These calculated values have been blurred a little, so none is exact

- monoclinic ordered Hf0.5Zr0.5O2 (Pc), La replacing Hf adjacent to La replacing Zr, an ordered alloy: approximate hybrid DFT (HSE06) binding energy (positive if they attract) (La_Hf(0) + La_Zr(0) → La_Hf–La_Zr(0)) 1.02 eV
- beta-gallia (C2/m), C replacing O adjacent to the Ga self-interstitial: approximate hybrid DFT (HSE06) (remark: C_O–Ga_i(+7) may not be converged; C_O–Ga_i(+6) may not be converged) transition level below conduction band (+7/+6) 3.21 eV
- aluminium nitride (AlN), Y replacing Al adjacent to Zn replacing Al: approximate hybrid DFT (HSE06) binding energy (positive if they attract) (Y_Al(0) + Zn_Al(-1) → Y_Al–Zn_Al(-1)) 0.03 eV
- baddeleyite-type hafnium dioxide, C replacing O adjacent to Mg replacing Hf: approximate hybrid DFT (HSE06) transition level above valence band (-2/-4) 4.07 eV
- cubic scandium(III) oxide (Ia-3), N replacing O adjacent to Si replacing Sc: approximate hybrid DFT (HSE06) transition level above valence band (0/-2) 5.69 eV
- elemental silicon (Si), C interstitial adjacent to the O interstitial: approximate hybrid DFT (HSE06) binding energy (positive if they attract) (between neutral defects) 1.33 eV
- alpha-aluminium oxide, Cl replacing O adjacent to an Al-site vacancy: approximate hybrid DFT (HSE06) (remark: Cl_O–v_Al can rearrange into a lower defect; v_Al can rearrange into a lower defect) binding energy (positive if they attract) (Cl_O(+1) + v_Al(-1) → Cl_O–v_Al(0)) 3.43 eV
- CaF2 (Fm-3m), vacancy of Ca next to interstitial F: approximate hybrid DFT (HSE06) (remark: v_Ca–F_i(-3) may not be converged) transition level above valence band (-2/-3) 2.99 eV